Machine-learning estimates, not calculations

1. gallium nitride (GaN), complex of a magnesium-for-gallium substitution and a tungsten-for-gallium substitution: ML-HSE06 (remark: shallow levels aren't counted) (+/0) donor level above the valence band 2.34 eV
2. monoclinic ZrO2 [P21/c], Lu on Zr's site next to Mg on Zr's site: ML-estimated HSE06 binding energy (Lu_Zr^- + Mg_Zr^0 -> (Lu_Zr–Mg_Zr)^-, energy released on pairing) 0.4 eV
3. germanium (Ge), tungsten–vacancy pair moving on the germanium sublattice, -2 charge state: estimated r2SCAN migration barrier 1.62 eV
4. gallium arsenide (GaAs), I_i migration, -1 charge state: estimated r2SCAN migration barrier 0.94 eV
5. zirconium silicate (ZrSiO4) [I41/amd], complex of a gallium-for-zirconium substitution and a zinc-for-silicon substitution: ML-estimated HSE06 (remark: shallow levels aren't counted) (2-/3-) triple acceptor level above the valence band 2.26 eV
6. hafnium silicate (HfSiO4) [I41/amd], complex of a lanthanum-for-hafnium substitution and a tin-for-hafnium substitution: ML-predicted HSE06 binding energy (La_Hf^- + Sn_Hf^2- -> (La_Hf–Sn_Hf)^3-, energy released on pairing) -0.46 eV
7. HfZrO4 [Pc], Re on Hf's site next to Zr on O's site, an ordered alloy: estimated HSE06 binding energy (E_F = E_v + E_g/2, energy released on pairing) 0.77 eV
8. monoclinic hafnium oxide, complex of a sodium-for-hafnium substitution and a silicon-for-oxygen substitution: estimated HSE06 (remark: shallow levels aren't counted) (-/3-) transition level above the valence band 3.84 eV
9. α-alumina, complex of a calcium-for-aluminum substitution and an interstitial chromium atom: surrogate HSE06 binding energy (Ca_Al^- + Cr_i^+ -> (Ca_Al–Cr_i)^0, energy released on pairing) 0.71 eV
10. rhombohedral lanthanum aluminate [R-3c], complex of a phosphorus-for-oxygen substitution and a strontium-for-lanthanum substitution: ML-predicted HSE06 binding energy (P_O^3+ + Sr_La^- -> (P_O–Sr_La)^2+, energy released on pairing) 0.69 eV
11. zinc-blende InP [F-43m], Mo on In's site next to interstitial vanadium (V, which isn't a vacancy): ML-estimated HSE06 (remark: shallow levels aren't counted) (2+/+) double donor level above the valence band 0.72 eV
12. aluminum nitride (AlN), complex of an arsenic-for-nitrogen substitution and an interstitial carbon atom: surrogate HSE06 binding energy (As_N^0 + C_i^0 -> (As_N–C_i)^0, energy released on pairing) 0.77 eV
13. silicon (Si), complex of a substitutional lithium dopant and a substitutional tin dopant: ML-HSE06 (remark: shallow levels aren't counted) (0/-) acceptor level above the valence band 0.42 eV
14. β-silicon nitride [P63/m], complex of an aluminum-for-silicon substitution and an oxygen-for-nitrogen substitution: ML-HSE06 binding energy (Al_Si^- + O_N^- -> (Al_Si–O_N)^2-, energy released on pairing) -0.38 eV
15. CuAu-I ordered In0.5Ga0.5As [P-4m2], complex of a lithium-for-indium substitution and an antimony-for-indium substitution, ordered alloy: ML-predicted HSE06 binding energy (Li_In^2- + Sb_In^2+ -> (Li_In–Sb_In)^0, energy released on pairing) 1.05 eV
16. β-Ga2O3 [C2/m], Nb on Ga's site next to Sc on Ga's site: surrogate HSE06 binding energy (Nb_Ga^2+ + Sc_Ga^0 -> (Nb_Ga–Sc_Ga)^2+, energy released on pairing) 0.14 eV
17. 4H-silicon carbide [P63mc], complex of a beryllium-for-silicon substitution and an interstitial sodium atom: estimated HSE06 binding energy (Be_Si^2- + Na_i^+ -> (Be_Si–Na_i)^-, energy released on pairing) 1.7 eV
18. antiferrodistortive strontium titanate, complex of a magnesium-for-titanium substitution and an yttrium-for-titanium substitution: ML-HSE06 (remark: shallow levels aren't counted) (-/3-) transition level below the conduction band 2.52 eV
19. BAs [F-43m], Mo migration by the interstitial mechanism, zinc-blende, charge +1: surrogate r2SCAN migration barrier 2.52 eV
20. h-boron nitride, complex of a boron-on-nitrogen antisite and a gallium-for-boron substitution: ML-predicted HSE06 (remark: shallow levels aren't counted) (+/0) donor level above the valence band 1.61 eV
21. nickel disilicide (NiSi2) [Fm-3m], nitrogen–vacancy pair moving on the silicon sublattice, fluorite-type: ML-predicted r2SCAN migration barrier 1.67 eV
22. bixbyite indium oxide [Ia-3], complex of an aluminum-for-indium substitution and a beryllium-for-indium substitution: ML-predicted HSE06 (remark: shallow levels aren't counted) (0/-) acceptor level above the valence band 1.33 eV
23. IGZO (InGaZnO4) [P2/m], complex of a germanium-for-zinc substitution and a sulfur-for-oxygen substitution, ordered alloy: ML-HSE06 binding energy (Ge_Zn^2+ + S_O^4+ -> (Ge_Zn–S_O)^6+, energy released on pairing) -2.35 eV
24. α-quartz silica, complex of a nitrogen-for-oxygen substitution and a silicon monovacancy: ML-predicted HSE06 binding energy (neutral pair from neutral constituents, energy released on pairing) 3.3 eV